ML-r²SCAN gives Tl2Ga2Sb2O7 (No. 164) a mean electron effective mass of 0.6 m_e.

ML-r²SCAN gives dolomite-type SnMg(BO3)2 a mean electron effective mass of 0.7 m_e.

ML-r²SCAN predicts that KAl3SO7 (No. 174) has a mean electron effective mass of 1.2 m_e.

ML-r2SCAN+rVV10 gives SnGeS2 (P21/m) a mean electron effective mass of 0.3 m_e.

ML-r²SCAN gives LaCrCuBS4 (No. 2) a mean electron effective mass of 1.7 m_e.

ML-r²SCAN gives Tl2NiF6 (No. 216) a mean electron effective mass of 0.9 m_e.

ML-r²SCAN predicts that TlCu3S2 (No. 12) has a mean electron effective mass of 0.4 m_e.

ML-r2SCAN+rVV10 predicts that RbSnBr2Cl (I4/mcm) has a mean electron effective mass of 0.24 m_e.

ML-r2SCAN+rVV10 gives KAt2 (No. 88) a mean electron effective mass of 0.6 m_e.

ML-r2SCAN+U gives MnAs4S12 (C2/c) a mean electron effective mass of 2.6 m_e.

ML-r²SCAN predicts that NiSb2O4 (No. 135) has a mean electron effective mass of 1.1 m_e.

ML-r2SCAN+U gives CuNi2TeO6 (No. 58) a mean electron effective mass of 7 m_e.

ML-r2SCAN+rVV10 predicts that Ge5H3BOS (No. 14) has a mean electron effective mass of 0.5 m_e.

ML-r²SCAN gives Sr2AgScO4 (No. 111) a mean electron effective mass of 0.6 m_e.

ML-r2SCAN+U predicts that Ba2Sr6MnHf7O22 (No. 35) has a mean electron effective mass of 0.8 m_e.

ML-r2SCAN+rVV10 gives Tl2ZnTe2 (No. 15) a mean electron effective mass of 0.3 m_e.

ML-r2SCAN+rVV10 predicts that Ba9Sr3Sn8Bi16 (C2) has a mean electron effective mass of 0.5 m_e.

ML-r2SCAN+U predicts that KV3Si6O17 (No. 9) has a mean electron effective mass of 42 m_e.

ML-r2SCAN+U predicts that Mg2MnF6 (No. 162) has a mean electron effective mass of 0.5 m_e.

ML-r²SCAN predicts that K2ScAgBi2O6 (No. 146) has a mean electron effective mass of 0.9 m_e.

ML-r2SCAN+rVV10 predicts that K2La2PaAs2S15 (P21/c) has a mean electron effective mass of 11 m_e.

ML-r²SCAN gives Gd2CaSnO6 (No. 131) a mean electron effective mass of 0.5 m_e.

ML-r²SCAN gives Sr2BeHfS5 (Cmc21) a mean electron effective mass of 0.5 m_e.

ML-r2SCAN+rVV10 gives Si5HN7 (P21/c) a mean electron effective mass of 0.6 m_e.